Within ML-DFT-PBEsol, Ni5Ge3 [C2/c, monoclinic] is found to have an intrinsic resistivity at 300 K of 34.0 uOhm cm. Be2Ga2GeSiO8 [R3] was studied in ML-r2SCAN+U, where its rigidity modulus equals 43.3 GPa. Within ML-r2SCAN+rVV10, a neutral v_S center in Cu2CdS3 [Cc, monoclinic] (sulfur-rich environment) is found to have a formation energy E_f of 1.28 eV. Within ML-DFT-r2SCAN, YPtAs [I4_1md, tetragonal] is found to have an estimated band-gap energy of 0.00 eV. NdSmAl2O6 [R32] was studied in ML-DFT-r2SCAN (remark: 4f levels left out), where its estimated band-gap energy equals 4.98 eV. amorphous Al0.62B0.24Ti0.08W0.06 was studied in ML-DFT-r2SCAN (remark: a learned potential made the glass), where its per-atom formation energy equals -0.03 eV per atom. amorphous Se0.77Pb0.14P0.09 was studied in ML-DFT-r2SCAN (remark: a learned potential made the glass), where its static relative permittivity equals 15.9. DyH2(110) on AgCu2PS4(010) was studied in ML-r2SCAN+rVV10 with HSE06 band edges (remark: this method failed a lab check; 4f levels left out), where its electron barrier height equals 1.19 eV. Ca2ScTaO6 [Fm-3m] was studied in ML-DD-RSH-CAM with spin-orbit coupling, where its estimated band-gap energy equals 6.16 eV. Within ML-DFT-PBEsol, BaSn2As2 [R-3m, rhombohedral] is found to have a bulk elastic modulus of 47.0 GPa. Within ML-r2SCAN with HSE06's shift, amorphous Al0.51Zr0.41Ti0.08O1.75 (remark: a learned potential made the glass; this method failed a lab check) is found to have an estimated Tauc-plot optical bandgap of 4.51 eV. an a-Zr0.7La0.3O1.13N0.48 gate dielectric on 4H-SiC was studied in ML-r2SCAN with hybrid band edges (remark: a learned potential made the glass; this method failed a lab check), where its ΔEc (barrier for electrons) equals -0.16 eV. Within ML-HSE06 + SOC, In0.0625Al0.5Ga0.4375N/Al0.75Ga0.25N on ZnO(10−10) (remark: this method failed a lab check) is found to have an Ev(In0.0625Al0.5Ga0.4375N) - Ev(Al0.75Ga0.25N) of 0.13 eV. Within an ML model of a dielectric-dependent hybrid + SOC, Ba0.5Sr0.5Hf0.5Ti0.5O3/NaNbO3, strained to La0.5Y0.5ScO3 (001) (remark: this method failed a lab check) is found to have an Ev(Ba0.5Sr0.5Hf0.5Ti0.5O3) - Ev(NaNbO3) of -0.26 eV. an In(101) contact to 1L-GaTe was studied in ML-r2SCAN+rVV10 with HSE06 band edges (remark: this method failed a lab check), where its electron barrier height equals 0.41 eV. Within ML-DFT-r2SCAN, MnFeS4 [P2/m] is found to have a rigidity modulus of 51 GPa. Within ML-DFT-r2SCAN, the LuW/a-ZrO2 interface (remark: a learned potential made the glass; this method failed a lab check) is found to have an effective metal work function of 3.57 eV. A neutral v_O center in barium aluminum niobate [Fm-3m, cubic] (oxygen-rich environment) was studied in ML-DFT-r2SCAN, where its formation energy E_f equals 6.59 eV. Within ML-r2SCAN+rVV10 with HSE06 band edges, Bi(0001) on KTaO3(110) (cubic perovskite structure) is found to have an electron barrier height of -0.24 eV. MgTiN2 [I4_1/amd, tetragonal] was studied in ML-r2SCAN, quasi-harmonic to first order, where its average linear CTE at 300 K (r2SCAN) equals 11.8 ×10⁻⁶ K⁻¹. Ti2Ge2Co2GaAl [C2/m, monoclinic] was studied in ML-DFT-r2SCAN, where its ΔEf equals -0.42 eV per atom. Within ML-r2SCAN+rVV10, the NiSi2(110)/NbTe4(110) interface (remark: this method failed a lab check) is found to have a work of separation W_sep of 0.75 J/m2. Within ML-r2SCAN+rVV10 with HSE06 band edges, CuGaSe2(101)/CaO2(001) is found to have an Ev(CuGaSe2) - Ev(CaO2) of 1.47 eV. Ga(010) on Hf-ended SrHfO3(010) (orthorhombic perovskite structure) was studied in ML-r2SCAN+rVV10 (remark: this method failed a lab check), where its work of separation W_sep equals 0.95 J/m2. Within ML-DFT-r2SCAN, SrAlGe4N7 [P6_3mc, hexagonal] is found to have a bulk elastic modulus of 178 GPa. titanium monohydride [F-43m, cubic] was studied in ML-r2SCAN+rVV10, where its bulk elastic modulus equals 123 GPa. Within ML-HSE06 + SOC, Si1−xGex (x = 0.78125)/Si0.59375Ge0.3125Sn0.09375, strained to Ge (001) (remark: this method failed a lab check) is found to have an Ec(Si0.59375Ge0.3125Sn0.09375) - Ec(Si0.21875Ge0.78125) of -0.26 eV. GaSb/In0.5625Ga0.4375As0.5Sb0.5, strained to In0.875Ga0.125As (001) was studied in ML-HSE06 + SOC (remark: this method failed a lab check), where its Ec(In0.5625Ga0.4375As0.5Sb0.5) - Ec(GaSb) equals -0.59 eV. SrCa2S3 [P-3m1] was studied in ML-r2SCAN+rVV10, where its ΔEf equals -2.48 eV per atom. TbNi4Ag(211) surface [F-43m, cubic] was studied in ML-RPBE, where its ΔE_O (RPBE) equals -1.09 eV. Within ML-DFT-r2SCAN, largely disordered Sb on amorphous ZrO2 with 7 O/nm² between them (remark: a learned potential made the glass; this method failed a lab check) is found to have an effective metal work function of 4.93 eV. Within ML-r2SCAN with hybrid band edges, an a-Al0.8Ca0.2O1.4 gate dielectric on Si (remark: a learned potential made the glass; this method failed a lab check) is found to have a ΔEc (barrier for electrons) of 1.65 eV.